Mg4HfTi3O12 in Cmmm; ML-DFT-r2SCAN; estimated slope of Eg versus the natural logarithm of volume -1.1 eV
double perovskite Ca2ScTaO6; ML-DFT-r2SCAN; estimated slope of Eg versus the natural logarithm of volume -2.2 eV
Na3Ca3AlAs4 in P63mc, No. 186; ML-r2SCAN+rVV10; estimated slope of Eg versus the natural logarithm of volume 0.8 eV
C10F12Br10S8 in P4, No. 75; ML-r2SCAN+rVV10; estimated slope of Eg versus the natural logarithm of volume 0.3 eV
PbSnO4 in Cmmm, No. 65; ML-DFT-r2SCAN; estimated slope of Eg versus the natural logarithm of volume -7.6 eV
Rb6TeO6 in R-3; ML-DFT-r2SCAN; estimated slope of Eg versus the natural logarithm of volume -4.1 eV
Ge3Ir2Se3 in R-3; ML-DFT-r2SCAN; estimated slope of Eg versus the natural logarithm of volume -3.1 eV
Ca3CoON2 in P4/mmm, No. 123; ML-DFT-r2SCAN; estimated slope of Eg versus the natural logarithm of volume 1.9 eV
LuMn(SeO3)2F in P-1, No. 2; ML-r2SCAN+U; estimated slope of Eg versus the natural logarithm of volume 3.0 eV
AgLa(SeO3)2 in P21/c, No. 14; ML-DFT-r2SCAN; estimated slope of Eg versus the natural logarithm of volume 1.0 eV
Ca2BeSbAs in P21/m, No. 11; ML-r2SCAN+rVV10; estimated slope of Eg versus the natural logarithm of volume 2.2 eV
Sr2GaNbO6 in Fm-3m, No. 225; ML-DFT-r2SCAN; estimated slope of Eg versus the natural logarithm of volume -2.6 eV
Ra3SrMo2O9 in P-3m1; ML-r2SCAN+U; estimated slope of Eg versus the natural logarithm of volume 1.8 eV
NaSm3GeS7 in P63, No. 173; ML-DFT-r2SCAN (remark: 4f levels left out); estimated slope of Eg versus the natural logarithm of volume 1.2 eV
Ba2Ca2AsPI2 in P2, No. 3; ML-r2SCAN+rVV10; estimated slope of Eg versus the natural logarithm of volume 2.0 eV
Sb2Te3 in P-1, No. 2; ML-r2SCAN+rVV10; estimated slope of Eg versus the natural logarithm of volume 4.7 eV
SnP4S12 in C2/c, No. 15; ML-DFT-r2SCAN; estimated slope of Eg versus the natural logarithm of volume -0.2 eV
Sr2LaNbO6 in Fm-3m, No. 225; ML-r2SCAN+U; estimated slope of Eg versus the natural logarithm of volume -1.6 eV
Ca3Mg3(TeO6)(PO4)2 in P321, No. 150; ML-DFT-r2SCAN; estimated slope of Eg versus the natural logarithm of volume -4.0 eV
Sr2Ag2ZrS5 in C2/m, No. 12; ML-DFT-r2SCAN; estimated slope of Eg versus the natural logarithm of volume 2.7 eV
Sc2ZnP3O11 in P63/m, No. 176; ML-DFT-r2SCAN; estimated slope of Eg versus the natural logarithm of volume -0.5 eV
Ho2O2S in P-3m1, No. 164; ML-DFT-r2SCAN (remark: 4f levels left out); estimated slope of Eg versus the natural logarithm of volume -2.6 eV
NaCoTeO6 in Cc, No. 9; ML-r2SCAN+U; estimated slope of Eg versus the natural logarithm of volume 1.0 eV
BaCaHfCeO6 in F-43m, No. 216; ML-DFT-r2SCAN; estimated slope of Eg versus the natural logarithm of volume -3.3 eV